the potassium silver tantalum sulfide K2AgTaS4 in No. 70 was studied in ML-r2SCAN+rVV10, where its density-of-states mass of conduction electrons equals 3.7 m_e. Within ML-r2SCAN+rVV10, the bismuth scandium sulfide BiScS3 in No. 11 is found to have a density-of-states mass of conduction electrons of 1.28 m_e. Within ML-r²SCAN, Ni17Sn3Pt6O34 in Pm is found to have a density-of-states mass of conduction electrons of 2.28 m_e. Within ML-r²SCAN, the copper scandium sulfide Cu3ScS3 in No. 36 is found to have a density-of-states mass of conduction electrons of 2.00 m_e. the sodium palladium aluminum oxide NaPdAlO4 in No. 74 was studied in ML-r²SCAN, where its density-of-states mass of conduction electrons equals 1.61 m_e. Within ML-r²SCAN, Ba9Ca4Zn3Pd8O32 in No. 1 is found to have a density-of-states mass of conduction electrons of 7.0 m_e. Within ML-r2SCAN+U, the barium indium chromium chloride BaInCrCl6 in No. 156 is found to have a density-of-states mass of conduction electrons of 7.8 m_e. Ba4BNbO8 in No. 14 was studied in ML-r²SCAN, where its density-of-states mass of conduction electrons equals 2.7 m_e. Na3Ga3Br4Cl8 in No. 63 was studied in ML-r2SCAN+rVV10, where its density-of-states mass of conduction electrons equals 0.52 m_e. Within ML-r²SCAN, K2NaPrSn2S2O11 in No. 82 is found to have a density-of-states mass of conduction electrons of 2.7 m_e. Within ML-r2SCAN+rVV10, TiHSBr in No. 160 is found to have a density-of-states mass of conduction electrons of 5.3 m_e. the silver strontium titanium sulfide Ag2SrTi2S6 in No. 162 was studied in ML-r²SCAN, where its density-of-states mass of conduction electrons equals 3.1 m_e. Within ML-r²SCAN, Cu2CdSiS4 in I-42m is found to have a density-of-states mass of conduction electrons of 0.216 m_e. ordered AgGaSe0.5S1.5 in No. 22 was studied in ML-r2SCAN+rVV10, where its density-of-states mass of conduction electrons equals 0.164 m_e. Within ML-r2SCAN+rVV10, C13H24FNO in No. 2 is found to have a density-of-states mass of conduction electrons of 7.5 m_e. Within ML-r²SCAN, Sn2B2O5 in P-1 is found to have a density-of-states mass of conduction electrons of 1.70 m_e. Nd2SiS5 in Pbam was studied in ML-r²SCAN, where its density-of-states mass of conduction electrons equals 0.68 m_e. Within ML-r²SCAN, BaMgAsH in No. 129 is found to have a density-of-states mass of conduction electrons of 0.61 m_e. Within ML-r2SCAN+rVV10, Na4US5 in I4 is found to have a density-of-states mass of conduction electrons of 28 m_e. Within ML-r2SCAN+U, the strontium cobalt gold oxide Sr6Co11Au2O26 in No. 164 is found to have a density-of-states mass of conduction electrons of 6.9 m_e. the lutetium indium bromide LuInBr6 in No. 5 was studied in ML-r2SCAN+rVV10, where its density-of-states mass of conduction electrons equals 0.72 m_e. Within ML-r2SCAN+rVV10, the rubidium lanthanum titanium oxide RbLaTi2O6 in No. 221 is found to have a density-of-states mass of conduction electrons of 2.21 m_e. Zn4O5F3 in No. 2 was studied in ML-r2SCAN+U, where its density-of-states mass of conduction electrons equals 4.9 m_e. Na10Li5Sb3Se8S4 in No. 2 was studied in ML-r²SCAN, where its density-of-states mass of conduction electrons equals 1.57 m_e. Within ML-r²SCAN, La2Ta2O7Cl2 in No. 12 is found to have a density-of-states mass of conduction electrons of 4.5 m_e. Within ML-r2SCAN+rVV10, the hafnium oxide HfO5 in No. 8 is found to have a density-of-states mass of conduction electrons of 6.1 m_e. the barium indium antimonide Ba3InSb3 in No. 64 was studied in ML-r2SCAN+rVV10, where its density-of-states mass of conduction electrons equals 0.51 m_e. Within ML-r²SCAN, RbC4O4N3H2 in No. 2 is found to have a density-of-states mass of conduction electrons of 6.9 m_e. Within ML-r²SCAN, Rb2Au2P2S6 in C2 is found to have a density-of-states mass of conduction electrons of 0.86 m_e. Mg4CdS5 in I-4 was studied in ML-r2SCAN+rVV10, where its density-of-states mass of conduction electrons equals 0.28 m_e. the sodium bismuth cobalt fluoride NaBiCoF6 in No. 9 was studied in ML-r2SCAN+U, where its density-of-states mass of conduction electrons equals 8.9 m_e. Within ML-r²SCAN, the silver scandium tin sulfide Ag2Sc2SnS6 in No. 12 is found to have a density-of-states mass of conduction electrons of 1.37 m_e.